Calculated results with some random noise added

crystal & symmetry & system & functional & remark & result \\
\hline
monoclinic zirconium dioxide & - & H–vacancy complex (Hᵢ–V_O) & approximate hybrid DFT (HSE06) & the atom fills the vacancy & transition level ε(0/+1) measured from the VBM 4.61 eV \\
diamond (carbon) & - & N–Be complex (N_C–Be_C) & approximate hybrid DFT (HSE06) & - & pair binding energy (energy released on pairing) for (Be_C–N_C)⁺¹ formed from Be_C⁰ + N_C⁺¹ 2.13 eV \\
monoclinic HfO2 & P21/c & vacancy of Hf next to a vacancy of O & approximate hybrid DFT (HSE06) & - & transition level ε(-3/-2) measured from the VBM 4.7 eV \\
3C-silicon carbide & F4̄3m, no. 216 & silicon–carbon divacancy (V_Si–V_C) & approximate hybrid DFT (HSE06) & v_Si can rearrange into a lower defect & pair binding energy (energy released on pairing) for (V_C–V_Si)⁺¹ formed from V_C⁺² + V_Si⁻¹ 3.08 eV \\
α-quartz silica & P3₂21, no. 154 & As–As complex (As_Si–As_Si) & approximate hybrid DFT (HSE06) & the host may rearrange around As_Si–As_Si(0) & pair binding energy (energy released on pairing) for (As_Si–As_Si)⁰ formed from As_Si⁻¹ + As_Si⁺¹ 2.43 eV \\
zinc oxide & - & Li–vacancy pair moving on the Zn sublattice, -3 charge state & approximate DFT (r2SCAN) & The guest and the vacancy have formal charges of one sign, so they may repel, and be kept together only by the definition & Em in the (0 0 1) plane 1.05 eV \\
HfSiO4 & I41/amd & Cl migration by the interstitial mechanism, zircon-type, charge -1 & approximate DFT (r2SCAN) & In r2SCAN a form with the displaced host atom further from the guest, or the host further rearranged, lies up to 0.6 eV below the lowest compact form & Em along [0 0 1] 0.24 eV \\
BeO & P63mc & Si migration by the interstitial mechanism, wurtzite, charge +4 & approximate DFT (r2SCAN) & In r2SCAN another form that isn't compact lies up to 0.5 eV below the one that the barrier counts from & Em in the (0 0 1) plane 3.03 eV \\
monoclinic gallium(III) oxide & - & S–Cl complex (S_O–Cl_O) & approximate hybrid DFT (HSE06) & Cl_O–S_O(+5) may not be converged & transition level ε(+3/+5) measured from the VBM 1.3 eV \\
α-aluminum oxide & R3̄c, no. 167 & Zn–N complex (Zn_Al–N_O) & approximate hybrid DFT (HSE06) & - & transition level ε(0/+2) measured down from the CBM 6.12 eV \\
aluminum nitride & - & Zn–C complex (Zn_Al–C_N) & approximate hybrid DFT (HSE06) & C_N–Zn_Al(+3) has rearranged away from the named sites & transition level ε(0/+3) measured from the VBM 1.5 eV \\
silicon & - & Sb–Bi complex (Sb_Si–Bi_Si) & approximate hybrid DFT (HSE06) & - & pair binding energy (energy released on pairing) for EF at midgap -0.16 eV \\